Calculated results with some random noise added

formula	case	theory	remark	E_bind ((As_Si–Si_C)• from As_Si• + Si_C×, energy released on pairing) [eV]
4H-SiC	As–Si complex (As_Si–Si_C)	approximate HSE06 hybrid DFT	As_Si–Si_C(+1) can rearrange into a lower defect; As_Si–Si_C can rearrange into a lower defect	0.5